Surrogate-model predictions

Task: estimate the surrogate r2SCAN result for interstitial tantalum diffusion in WSe2 (space group P63/mmc) (bulk 2H, charge -1).
Answer: migration enthalpy 1.7 eV

Task: estimate the ML-estimated HSE06 result for P in interstitial configuration carrying total charge +1 in wurtzite ZnO.
Answer: migration barrier 1.25 eV

Task: estimate the surrogate r2SCAN result for B(i), q = -1 in LaAlO3 (space group R-3c) (rhombohedral).
Answer: activation energy for migration 1.78 eV

Q: What does ML-estimated HSE06 give for Ru_int(+1) in CdTe (space group F-43m) (zinc-blende)?
A: The migration barrier is 0.59 eV.

Q: What does ML-predicted r2SCAN give for B_i, q = +1 in Y2O3 (bixbyite)?
A: The long-range migration barrier is 1.42 eV.

Task: estimate the ML-estimated r2SCAN result for Au_int [-1] in CaF2 (space group Fm-3m) (fluorite-type).
Answer: diffusion barrier 1.06 eV

Task: estimate the ML-r2SCAN result for As migration by the interstitial mechanism in SrTiO3 (space group I4/mcm) (tetragonal, charge -1).
Answer: migration barrier 1.09 eV

Q: What does ML-r2SCAN give for B(i) in the 0 charge state in GeO2 (space group P3121) (α-quartz)?
A: The energy barrier for diffusion (excluding formation) is 2.08 eV.